Estimated by a model fitted to DFT

trigonal NiTe2(0001)/antifluorite Rh2P(111) interface | ML-r²SCAN+rVV10 | work of separation: 1.79 J/m²
cubic LaPd3(111)/tetragonal TaO2(110) interface | ML-r²SCAN+rVV10 | work of separation: 1.78 J/m²
tetragonal Mn3Ga(001)/mullite-type Bi2Al4O9(010) interface | ML-r²SCAN+rVV10 (remark: this method failed a lab check: work of separation) | work of separation: 1.58 J/m²
Pm-3m YbHg(111) on P63/mmc Ti(0001) | ML-r²SCAN+rVV10 | work of separation: 2.55 J/m²
cubic TiIr3(110)/tetragonal TiAl3(112) interface | ML-r²SCAN+rVV10 | work of separation: 4.88 J/m²
I4/mmm In(001) on F-43m SiC(110) | ML-r²SCAN+rVV10 (remark: this method failed a lab check: work of separation) | work of separation: 1.89 J/m²
cubic AlP(100)/cubic RuSi(100) interface | ML-r²SCAN+rVV10 | work of separation: 2.58 J/m²
R-3 CaSnO3(0001) on P-3m1 HfS2(0001) | ML-r²SCAN+rVV10 | work of separation: 0.39 J/m²
hexagonal AlB2(10-11)/monoclinic Nb2Se3(10-1) interface | ML-r²SCAN+rVV10 | work of separation: 0.59 J/m²
film of Ni(001) on LaInO3(001) | ML-r²SCAN+rVV10 (remark: this method failed a lab check: a work of adhesion's change between two substrates) | work of separation: 2.1 J/m²
tetragonal CoSn2(110)/bcc Nb(110) interface | ML-r²SCAN+rVV10 | work of separation: 3.21 J/m²
Fd-3m HfMo2(110) on Fm-3m ThN(100) | ML-r²SCAN+rVV10 | work of separation: 3.19 J/m²
palmierite-type Sr3V2O8(01-12)/hexagonal BeO(11-20) interface | ML-r²SCAN+rVV10 | work of separation: 0.78 J/m²
P4/mmm FeNi(101) on Cmcm Sr2Ta2O7(010) | ML-r²SCAN+rVV10 (remark: this method failed a lab check: work of separation) | work of separation: 0.78 J/m²
Fm-3m Cs2TeBr6(111) on P63/m Si3N4(0001) | ML-r²SCAN+rVV10 | work of separation: 0.62 J/m²
orthorhombic Ir2Si(001)/trigonal Ho2O2Se(0001) interface | ML-r²SCAN+rVV10 (remark: this method failed a lab check: work of separation) | work of separation: 1.47 J/m²
Pbca HfO2(001) on Fm-3m SrSe(100) | ML-r²SCAN+rVV10 | work of separation: 0.93 J/m²
cubic Ir(110)/cubic NbO(100) interface | ML-r²SCAN+rVV10 | work of separation: 5.3 J/m²
orthorhombic Rb2S3(010)/orthorhombic AlGaN2(100) [wurtzite (11-20)] interface | ML-r²SCAN+rVV10 | work of separation: 0.74 J/m²
film of Re(0001) on TiSi(110) | ML-r²SCAN+rVV10 (remark: this method has passed no lab check, and failed one on pairs that react) | work of separation: 3.81 J/m²
orthorhombic VB(010)/orthorhombic PbBr2(100) interface | ML-r²SCAN+rVV10 (remark: this method failed a lab check: work of separation) | work of separation: 1.2 J/m²
tetragonal Ir3Si(001)/hexagonal Mg(0001) interface | ML-r²SCAN+rVV10 | work of separation: 3.99 J/m²
L12 ScRh3(100)/cubic VH2(111) interface | ML-r²SCAN+rVV10 | work of separation: 3.7 J/m²
corundum-type Mg4Nb2O9(0001)/rhombohedral CaCO3(0001) interface | ML-r²SCAN+rVV10 | work of separation: 1.22 J/m²
α-Pt2Si(112)/hexagonal YGa2(10-11) interface | ML-r²SCAN+rVV10 | work of separation: 2.77 J/m²
cubic Li2S(111)/trigonal MgAl2C2(0001) interface | ML-r²SCAN+rVV10 | work of separation: 0.42 J/m²
orthorhombic Cr3C2(001)/cubic GaAs(100) interface | ML-r²SCAN+rVV10 (remark: this method failed a lab check: work of separation) | work of separation: 2.68 J/m²
P6/mmm NbB2(10-11) on P21212 As2SO6(001) | ML-r²SCAN+rVV10 (remark: this method failed a lab check: work of separation) | work of separation: 0.73 J/m²
tetragonal MnAl(001)/tetragonal V3B2(110) interface | ML-r²SCAN+rVV10 | work of separation: 5.19 J/m²
NaTl-type LiGa(100)/tetragonal NbAs(001) interface | ML-r²SCAN+rVV10 | work of separation: 2.76 J/m²
cubic Ta3Al2C(100)/cubic Cs2TeCl6(110) interface | ML-r²SCAN+rVV10 (remark: this method failed a lab check: work of separation) | work of separation: 1.38 J/m²
cubic SrHg(111)/rhombohedral YOF(0001) interface | ML-r²SCAN+rVV10 (remark: this method failed a lab check: work of separation) | work of separation: 0.55 J/m²